# ML estimates for known or invented materials

[ML-r2SCAN meta-GGA] Y4Hf4Pd2Rh [P-31m]: absorptive part of the interband relative permittivity at 1.5 eV = 23.7
[ML-r2SCAN meta-GGA] YBi2S4I [P4/mmm]: Poisson's ratio σ = 0.261